These calculated values have been blurred a little, so none is exact.

Density functional theory with approximate r2SCAN puts the migration barrier (along [0 1 0]) for interstitial Co ($\mathrm{Co_{i}}$) diffusion in θ-Al$_{2}$O$_{3}$ (net charge 0, unpaired electrons: 1) at 0.41 eV.
The migration barrier (in all three dimensions) obtained with approximate HSE06 for interstitial Br ($\mathrm{Br_{i}}$) diffusion in ZnSe (zinc selenide) (singly negative) is about 0.32 eV.
Approximate r2SCAN migration barrier (in all three dimensions) for interstitial As ($\mathrm{As_{i}}$) diffusion in Si (singly negative): about 0.53 eV.
For interstitial As ($\mathrm{As_{i}}$) diffusion in GaN (gallium nitride) (triply positive), we find the approximate r2SCAN migration barrier (within the (0 0 1) plane) to be about 0.88 eV.
[approximate HSE06] The migration barrier (in all three dimensions) for interstitial Pt ($\mathrm{Pt_{i}}$) diffusion in fluorite-type CaF$_{2}$ (net charge 0) is 1.4 eV.
